compound & symmetry & case & functional & remark & result \\
\hline
K4FeRe3Pd & I4/m & - & ML-DFT-r2SCAN & - & vibrational free energy F$_{vib}$ at T = 298 K -54 meV atom⁻¹ \\
Y2Zn12Te5 & R-3m & - & ML-DFT-r2SCAN & - & imaginary dielectric function ε$_2$ (interband only) at 5 eV 7.0 \\
Sc$_{17}$Ir$_6$ReO$_{36}$ & P1, triclinic & - & ML-r²SCAN shifted to the HSE06 gap & - & birefringence (λ = 589 nm) 0.10 \\
P21/m MoTe2(001) on Fddd TiSi2(010), fit 3 & - & - & ML-r²SCAN+rVV10 & - & contact potential difference 0.4 eV \\
CuZn$_2$AlSe$_4$ & I$\bar{4}$2m, tetragonal & - & ML-r²SCANh, of the electrons alone, at long wavelengths & - & optical refractive index 2.5 \\
Sr$_2$NH & Fd$\bar{3}$m, cubic & - & ML-DFT-r2SCAN & - & maximum phonon frequency 774 cm⁻¹ \\
LiReBH3C10F12 & P-1 & - & ML-r²SCAN+rVV10 & - & ρ 2.8 g/cm^3 \\
C$_{10}$H$_{16}$N$_2$S$_2$ & C2/c, monoclinic & - & ML-r²SCAN + SOC & - & r2SCAN band gap with spin-orbit coupling 3.3 eV \\
Mg$_2$As$_3$Sb & P$\bar{3}$m1, trigonal & - & ML-DFT-r2SCAN & - & formation energy per atom including spin-orbit coupling -0.4 eV atom⁻¹ \\
V$_3$Ni$_4$Pt & R$\bar{3}$m, rhombohedral & - & ML-DFT-r2SCAN & - & spectral width of the hyperbolic regime 0.00 eV \\
PdSe$_2$ & Pnma, orthorhombic & - & ML-DFT-r2SCAN & - & stiffness coefficient c$_{12}$ 45 GPa \\
SiMo3P2Rh3 & P42/mcm & - & ML-DFT-r2SCAN & - & imaginary dielectric function ε$_2$ (interband only) at 3 eV 20 \\
Ba$_2$Nb$_2$Si$_2$Te$_3$Se$_6$ & Cc, monoclinic & 300 K & ML-DFT-r2SCAN & - & 50% quantile of the κ$_L$-weighted phonon frequency distribution 24 cm⁻¹ \\
Ba2Ni4SnSb3 & P-4m2 & - & ML-DFT-r2SCAN & - & v$_l$ 4.1 km/s \\
C14H8CuN8 & Cc & - & ML-r²SCAN+rVV10 & - & energy of the next conduction band above the lowest one 0.0 eV \\
SrCr$_2$O$_6$ & Cmcm, orthorhombic & - & ML-r²SCANh & - & ρ 3.7 g/cm^3 \\
tetragonal ZnGeAs$_2$(100) grown on CaNbO$_4$(001) (I4$_1$/a) & - & - & ML-r²SCAN+rVV10 with HSE06 band edges & - & E$_c$(film) - E$_c$(substrate) 0.0 eV \\
Ca3In8As3 & Immm & - & ML-r²SCAN+rVV10 & - & fraction of daylight transmitted by a 10-nm-thick film 18 % \\
In$_3$GaS$_4$ & Pm, monoclinic & - & ML-DFT-r2SCAN & - & centroid of the phonon DOS 178 cm⁻¹ \\
ZrTaVO$_6$ & P4$_2$nm, tetragonal & - & ML-r²SCAN+U & - & vibrational free energy F$_{vib}$ at T = 100 K 66 meV atom⁻¹ \\
SrNbAg$_{17}$ & R3m, rhombohedral & - & ML-DFT-r2SCAN & - & fraction of daylight transmitted by a 10-nm-thick film 35 % \\
MgAs$_2$O$_4$ & P4$_2$/mbc, tetragonal & interstitial Li (Li$_\text{i}$), Δμ at the growth limit of lowest defect ΔH$_f$ & ML-r²SCAN with HSE06 band edges & further charges may be stable & defect formation energy at the valence band maximum (q = 0) 2.5 eV \\
AsMg$_2$InO$_6$ & R3, rhombohedral & - & ML-DFT-r2SCAN & - & minimum lattice contribution to the thermal conductivity 1.8 W/m-K \\
K$_2$S$_3$ & I4$_1$md, tetragonal & - & ML-r²SCAN+rVV10 & - & effective mass of holes in the c direction 6 mₑ \\